{"formula": "monoclinic CuMn₅Cl₁₂", "sg": "No. 12", "xc": "ML-r2SCAN+U+rVV10 shifted to the HSE06 gap", "long-wavelength refractive-index anisotropy": 0.160}
{"formula": "monoclinic Na₂Er₂Ga₂TeO₁₀", "sg": "No. 14", "xc": "ML-r²SCAN", "e⁻ polaron binding energy [meV]": 133}
{"formula": "monoclinic Ru₂S₂O₇", "sg": "No. 15", "xc": "ML-r2SCAN shifted to the HSE06 gap", "static refractive index n(0)": 2.16}
{"formula": "orthorhombic Al₂₄Co₂CuNi", "sg": "No. 38", "xc": "ML-r²SCAN", "ρ0 × λ [×10⁻¹⁶ Ω m²]": 20.5}